| compound | symmetry | case | theory | Ead of N using HSE06 [eV] |
|---|---|---|---|---|
| W2MoN5 | Pc | (010) slab | an ML model of the study of adsorption in HSE06 (starting from r2SCAN's structures) | -0.06 |